Crystal  Symmetry  System  Theory  Result
(031) NiRh5Sb6 surface  P2_1/m, #11  -  ML-RPBE  energy of oxygen adsorption with the revised Perdew–Burke–Ernzerhof (RPBE) functional 1.31 eV
(010) Ba2Zr2HgPtAu3 surface  Pm, #6  -  an ML model of the study of adsorption in HSE06 (starting from r2SCAN's structures)  adsorption energy E_ads of H at the HSE06 level -0.61 eV
(30-1) ZrTi2NbN4 surface  P2/m, #10  -  ML-BEEF-vdW, on RPBE's structures  O adsorption energy (BEEF-vdW) -1.15 eV
(40-1) Ni3Te4 surface  C2/m, #12  -  ML-RPBE  CH3 adsorption energy using the revised PBE functional of Hammer, Hansen and Nørskov 1.28 eV
La2InGa15Ag3  P2  (001) surface  ML-RPBE  energy of oxygen adsorption with the revised Perdew–Burke–Ernzerhof (RPBE) functional -0.01 eV
La7Ni8Sb15P2Pd7  P4/mmm  (112) surface  an ML model of the study of adsorption in HSE06+D4 (starting from r2SCAN's structures)  E_ads(O) from HSE06+D4 -0.32 eV
Li7Pt2Bi9Sn6  P3m1  (10-10) surface  an ML model of the study of adsorption in HSE06+D4 (starting from r2SCAN's structures)  adsorption energy E_ads of HCOO calculated using HSE06 with the D4 dispersion correction -2.28 eV
(001) Rh3Be2 surface  P4/mmm, #123  -  ML-RPBE  energy of oxygen adsorption with the revised Perdew–Burke–Ernzerhof (RPBE) functional 0.23 eV